All values below are estimates from a machine-learned model of what the named method would give, not calculations or measurements. Some random noise has been added.

The value we adopt for the ML-DFT-HSE06 pair binding energy (isolated defects minus complex) for neutral pair from neutral constituents of the H–Sr complex (H_i–Sr_Si) in zinc-blende SiGe (F-43m, long-range-ordered alloy) is 2.2 eV.
Within the ML-DFT-r2SCAN approximation, the segregation energy (final minus initial energy as the dopant leaves the semiconductor interior for the best interface site) for an interstitial C atom sitting between the Ru2Si (Co2Si type) film and the Ge(111) surface (remark: an idealized interface) takes the value -1.97 eV.
Next is a monovacancy with four Al substituted in its first shell in diamond-cubic Ge (Fd$\bar{3}$m) after capturing an extra H atom between lattice sites, where ML-DFT-HSE06 puts the sequential binding energy (energy with which the preformed neutral cluster holds one further neutral interstitial) at 1.63 eV.
For a system consisting of an interstitial Pt atom at the junction of Y2Au and Si(110) (remark: an idealized interface), the ML-DFT-r2SCAN segregation energy per dopant atom is about -2.4 eV.
For the relaxed work of separation (impurity left on the energetically preferred surface) for the Sn(100)/Ta2O5(100) stack with F at an areal density of 5.6 nm^-2 between the layers (remark: not checked against measurements), the ML-DFT-r2SCAN value is 0.9 J/m^2.
The ML-DFT-HSE06 functional places the pairing energy for neutral pair from neutral constituents (isolated defects minus complex) for interstitial F next to interstitial Mo in HfSiO4 (I41/amd) at 5.3 eV.
For an overlayer of Pt(111) on MgGa2O4(001) with O at 0.86 monolayer coverage at the buried interface (remark: this method failed a lab check: a work of adhesion's change between two substrates), the relaxed work of separation (impurity left on the energetically preferred surface) at the ML-r²SCAN+rVV10 level of theory is 0.2 J/m^2.
The binding energy (positive if they attract) (between neutral defects) obtained with ML-DFT-HSE06 for the complex formed by Ru in an interstitial position and a Hf self-interstitial (Ru_i–Hf_i) in hafnon (HfSiO4) is 1.95 eV.
The ML-DFT-HSE06 value of the binding energy E_b (neutral defects, isolated defects minus complex) for a Pd–Cl defect pair (Pd_Ti–Cl_i) in tetragonal SrTiO3 is 0.47 eV.
